Ge13H6CrO5 in P-1 was studied in ML-r2SCAN+rVV10, where its conduction-band effective mass equals 1.02 m_e.